Estimated by a model fitted to DFT

Q: What does ML-estimated r2SCAN give for interstitial Mo diffusion in Cu2O (space group Pn-3m) (cuprite, charge +2)?
A: The migration barrier is 0.91 eV.

Q: What does estimated r2SCAN give for Ni substituting Ga and migrating via a Ga vacancy [+1] in GaSb (space group F-43m) (zinc-blende)?
A: The hopping barrier for long-range diffusion is 1.27 eV.